Estimates, from a fitted model

For each compound: ML-estimated band gap E_g [electron volts]; ML-estimated formation energy [eV/atom]
Zn₀.₉Cu₀.₁F₂ 5.23, -2.6
SiP6Pt3O20 3.09, -2.0
RbMgSbSe₃ 1.75, -1.0
Bi₂Se₂.₂Te₀.₈ 0.24, -0.26
BaMnTeO₄ 3.14, -2.1
In₀.₁₃Al₀.₈₇Sb 1.59, -0.24
Sr₈.₀₀₇Hf₀.₆₁₂₉Ge₁.₄₃₀₁Bi₇.₉₄₉Te₂₄ 0.35, -0.8
La₁.₉₄Sm₀.₀₆CdS₄ 2.51, -2.0
Na₄Pb₀.₁Sn₀.₉S₄ 2.72, -1.1
Cr₂Se₄Si 1.24, -0.64
Si₀.₃Ge₀.₇O₂ 5.87, -2.3
NbTlS₃ (Pnma) 0.86, -0.9
P₁.₂₅S₀.₇₅TeO₇ (Pa3̄) 4.33, -1.7
Si1.7Ag0.1S2.9 2.36, -0.75
SrMnCdTe₃ 1.53, -1.0
GaSe₂NCl₄ (Pnma) 3.15, -0.62
EuHoCu₀.₅Ag₀.₅S₃ 1.91, -1.9
Rb₂BiBr₆ (I4₁/amd) 2.41, -1.3
Ba₃V₂Se₇ 0.59, -1.5
ErZrAgS₄ 1.78, -1.6
Na₂SnIn₂S₆ 2.65, -0.9
Ba₄Sb₃O₈Cl 3.20, -2.4
PdV2S4Se2 0.65, -0.74
Zn₀.₇Ga₀.₃P₀.₁₃S₀.₈₇ 2.73, -0.9
EuS₀.₉₄Pt₀.₀₆ 1.60, -2.4
K₂Gd₄Cu₄S₉ 1.94, -1.6
TbV₁.₈As₀.₂BiO₈ 2.66, -2.5
Mg1.6Zn0.4Mo3O8 1.70, -2.3
HHgSeBr 2.71, -0.31
Mo₂As₀.₈P₁.₂O₉ 1.87, -2.0
CaZnSn2S6 2.14, -1.0
Rb2HgSe2 (Ibam) 2.61, -1.0